Q: What does ML-r²SCAN with HSE06 band edges give for the point defect F_{Se} in monoclinic Ag2MgSiSe3S (space group #8) (optimal growth conditions for forming the defect) (remark: further charges may be stable)?
A: The defect formation energy at mid-gap is 1.67 eV.

Task: estimate the ML-DFT-r2SCAN result for the ZrIr2/AlAs(001) interface.
Answer: interface energy per unit area 0.81 J/m²

Task: estimate the ML-DFT-r2SCAN result for a tetragonal PtAg(1 0 2) slab (space group #129).
Answer: r2SCAN-calculated adsorption energy E_ads for COOH -1.20 eV

Task: estimate the ML-DFT-r2SCAN result for CuFe9Al2 (space group P4/mmm).
Answer: intraband plasma frequency 4.70 eV

Task: estimate the ML-r²SCAN+rVV10 with HSE06 band edges result for I4_1/amd HfSiO4(101) deposited on P4/nbm BaAl2Te4(100).
Answer: valence band offset (HfSiO4 relative to BaAl2Te4) -2.25 eV

Q: What does ML-DFT-r2SCAN give for La2IrAuC (space group P4/mmm)?
A: The intraband plasma frequency is 4.37 eV.

Task: estimate the ML-DFT-r2SCAN result for trigonal Hf5Mg9Hg3As6Rh12 (space group #156).
Answer: compression modulus 122 GPa

Task: estimate the ML-r²SCAN with HSE06's shift result for melt-quenched amorphous 81.7SiO2–14.8Al2O3–3.6P2O5 (mol%) (remark: a learned potential made the glass; this method failed a lab check).
Answer: predicted Tauc bandgap E_g 6.93 eV

Task: estimate the ML-r²SCAN with HSE06 band edges result for the point defect V_{N} in rhombohedral Cs3Y2(NH2)9 (space group #167) (remark: further charges may be stable).
Answer: trap level E_t − E_v (+1/0) 3.46 eV

Q: What does ML-r²SCAN+rVV10 with HSE06 band edges give for ML PtS2 in contact with HfN(100) (remark: this method failed a lab check)?
A: The n-SBH is 1.04 eV.

Q: What does ML-r²SCAN+rVV10 with HSE06 band edges give for R-3m Ti8C5(01-12) on P63/m Si3N4(10-10) (remark: this method failed a lab check)?
A: The n-SBH is 3.21 eV.

Q: What does ML-r²SCAN+rVV10 with HSE06 band edges give for the point defect Se_{N} in triclinic C18H42N4O4 (space group #2) (optimal growth conditions for forming the defect) (remark: further charges may be stable)?
A: The defect formation energy at mid-gap is 2.42 eV.

Q: What does ML-r²SCAN+rVV10 give for the (211) surface of AgCd2GaS4 (space group I-42m)?
A: The surface energy σ is 0.66 J/m².

Q: What does ML-DFT-r2SCAN give for the Zr/diamond(100) interface?
A: The interface energy per unit area is 1.95 J/m².

Task: estimate the ML-RPBE result for a cubic Nb3Ni3C(1 1 1) slab (space group #227).
Answer: RPBE adsorption energy of H -0.75 eV

Task: estimate the ML-r²SCAN+rVV10 result for a dilute W solute in P (space group Cmce).
Answer: enthalpy of dissolution of the solute from its elemental form 1.49 eV

Q: What does ML-r²SCAN+rVV10 give for monoclinic tungsten sulfoselenide (space group #6) (T/K = 300)?
A: The isotopically pure lattice thermal conductivity is 56 W/m·K.

Q: What does ML-r²SCAN+rVV10 with HSE06 band edges give for R-3 CaSnO3(01-12) deposited on P-3m1 Ge2As2Te5(0001)?
A: The valence band offset (CaSnO3 relative to Ge2As2Te5) is -2.33 eV.

Task: estimate the ML-r²SCAN+rVV10 result for rhombohedral Sr4PbBr10 (space group #166).
Answer: ΔE_f -2.15 eV atom⁻¹

Task: estimate the ML-r²SCAN+rVV10 with HSE06 band edges result for ML Sb2Te3 in contact with CoSi2(111) (remark: this method failed a lab check).
Answer: n-SBH -0.03 eV

Q: What does ML-DFT-r2SCAN give for hexagonal CaZr2Sc9N10 (space group #187)?
A: The electrical resistivity at 300 K is 28.1 micro-ohm cm.

Task: estimate the ML-r²SCAN+rVV10 result for ML BiOBr in contact with Cu(100).
Answer: work per unit area to rigidly separate the interface 0.50 J/m²

Q: What does ML-r²SCAN+rVV10 give for monoclinic Re2H10Se7NO3 (space group #14)?
A: The conduction-band effective mass is 3.7 m₀.

Task: estimate the ML-r²SCAN+rVV10 result for Ru(0001) on HfGeO4(001) (scheelite structure) (remark: this method failed a lab check).
Answer: ideal work of separation 1.65 J/m²